Surrogate-model predictions

monoclinic HfO2, Nb on Hf's site next to Nb on Hf's site
functional: estimated HSE06
charge-conserving binding energy for Nb_Hf(0) + Nb_Hf(+1) → Nb_Hf–Nb_Hf(+1): 0.11 eV

diamond cubic Si, 1NN complex of a single Ag atom replacing Si with the Sn-on-Si substitution
functional: ML-predicted HSE06
pair binding energy for a Fermi level at mid-gap: 0.29 eV

monoclinic Ga2O3, Ba on Ga's site next to a vacancy of O
functional: estimated HSE06
remark: shallow levels aren't counted
ε(+1/-1) above the valence band maximum: 3.51 eV

Hf0.5Zr0.5O2 in hafnia's polar orthorhombic form, with Hf and Zr in alternate (001) planes, Mn on the Zr sublattice paired with Zn on the Zr sublattice at nearest-neighbour distance
functional: ML-estimated HSE06
remark: shallow levels aren't counted
ε(+4/+3) measured down from the conduction band edge: 5.42 eV

zinc-blende GaAs, Si_As-N_i complex
functional: ML-estimated HSE06
pair binding energy for a Fermi level at the valence band's top: 1.05 eV

cubic In2O3, nearest-neighbour pair of substitutional Na on the In site and the Ge-on-In substitution
functional: ML-estimated HSE06
binding energy evaluated at the host's own trapped hole's level: 0.31 eV

4H-SiC, Al occupying one C site immediately neighbouring Cd occupying one Si site
functional: ML-predicted HSE06
binding energy associated with Al_C(+2) + Cd_Si(0) → Al_C–Cd_Si(+2): 2.36 eV

AlN, Cl_N–V_N complex with charge +3, wurtzite
functional: ML-HSE06
migration energy: 4.51 eV

θ-Al2O3, Li_Al-C_i pair
functional: ML-estimated HSE06
remark: shallow levels aren't counted
ε(-1/-2) − E_V: 4.56 eV

rutile GeO2, Al on Ge's site next to Lu on Ge's site
functional: surrogate HSE06
remark: shallow levels aren't counted
energy of the 0/-1 transition above the valence band top: 0.79 eV

ZrO2, interstitially diffusing Pt in charge state +1, monoclinic
functional: ML-predicted HSE06
migration barrier: 2.77 eV

cubic ZnSe, Be on Zn's site next to interstitial Fe
functional: ML-estimated HSE06
binding energy evaluated at the conduction band's bottom: 0.18 eV

BN [F-43m], Ti at a B site beside Si on the N site
functional: ML-HSE06
remark: shallow levels aren't counted
+3/+2 thermodynamic level (from VBM): 0.35 eV

fluorite-type NiSi2, substitutional Ga on the Si sublattice diffusing with a Si vacancy
functional: ML-predicted r2SCAN
migration barrier: 1.76 eV

wurtzite GaN [P63mc], extra, interstitial Cl atom beside Cd substituting for Ga
functional: ML-predicted HSE06
remark: shallow levels aren't counted
transition level above valence band (-1/-2): 3.01 eV

ceria (CeO2), nearest-neighbor pair of an oxygen vacancy and hafnium in place of one cerium atom
functional: ML-predicted HSE06
remark: shallow levels aren't counted
location of ε(+2/+1) above the valence band edge: 2.91 eV

ZnTe [F-43m], interstitial Zr atoms carrying total charge 0, zinc-blende
functional: surrogate r2SCAN
energy barrier for diffusion (excluding formation): 1.36 eV

rock-salt MgO, interstitial Pt atom, q = 0
functional: ML-estimated r2SCAN
activation energy for migration: 0.87 eV

cubic diamond (C), complex of germanium substituting for carbon and a Pt_C substitution
functional: ML-predicted HSE06
fixed-charge binding energy (q = -2): 0.05 eV

antiferrodistortive SrTiO3, first-neighbour pair formed by F at an interstitial site and one P atom in place of a host Ti atom
functional: surrogate HSE06
remark: shallow levels aren't counted
transition level above valence band (+2/+1): 0.47 eV